Predictions of a model fitted to DFT for possibly hypothetical materials (not calculations):

Rb2BaO2 in I4/mmm by ML-DFT-HSE06 → high-frequency dielectric constant 2.97
CaHgSe2 in Pmn21 by ML-r²SCAN and r²SCAN+rVV10 → high-frequency dielectric constant 7.08